Estimated by a model fitted to DFT

Compound & Symmetry & Case & Theory & Remark & Result \\
\hline
bixbyite Y$_{2}$O$_{3}$ & - & P interstitial migration, net charge +5 & ML-r2SCAN & - & migration barrier 2.88 eV \\
diamond cubic Si & Fd$\bar{3}$m & interstitial vanadium next to substitutional Ag & ML-estimated HSE06 & shallow levels aren't counted & (-/0) CTL above the VBM 0.92 eV \\
B4 ZnO & - & Sb$_\text{Zn}$–In$_\text{Zn}$ complex & ML-HSE06 & shallow levels aren't counted & (3+/4+) CTL above the VBM 1.08 eV \\
beta-Si3N4 & P63/m & C on Si's site next to interstitial C & estimated HSE06 & - & complex binding energy for Fermi level in the middle of the gap (positive = bound) 2.98 eV \\
monoclinic HfO2 & P21/c & interstitial Cr next to interstitial Hf & ML-HSE06 & shallow levels aren't counted & (-/0) CTL above the VBM 5.13 eV \\
cubic GaSb & - & Ga$_\text{Sb}$–As$_\text{Ga}$ complex & ML-HSE06 & - & complex binding energy for (As$_\text{Ga}$-Ga$_\text{Sb}$)[0] formed from As$_\text{Ga}$[2+] + Ga$_\text{Sb}$[2-] (positive = bound) 1.51 eV \\
wurtzite GaN & - & Nb$_\text{Ga}$–As$_\text{N}$ complex & ML-HSE06 & - & complex binding energy for neutral pair from neutral constituents (positive = bound) 0.45 eV \\
tetragonal SnO & - & Ge interstitial migration, doubly positive & estimated r2SCAN & - & migration barrier 0.88 eV \\
MgO & Fm-3m & La on Mg's site next to interstitial Cr & ML-estimated HSE06 & shallow levels aren't counted & (3+/4+) CTL above the VBM 1.29 eV \\
quartz (SiO$_{2}$) & P3$_{2}$21 & Cu$_\text{i}$–Re$_\text{Si}$ complex & surrogate HSE06 & - & complex binding energy for (Re$_\text{Si}$-Cu$_\text{i}$)[0] formed from Re$_\text{Si}$[-] + Cu$_\text{i}$[+] (positive = bound) 2.54 eV \\
sinoite (Si$_{2}$N$_{2}$O) & - & Li$_\text{i}$–Te$_\text{O}$ complex & surrogate HSE06 & - & complex binding energy for neutral pair from neutral constituents (positive = bound) 1.08 eV \\
rutile TiO$_{2}$ & - & Ni interstitial migration, net charge +4 & estimated r2SCAN & - & migration barrier 1.66 eV \\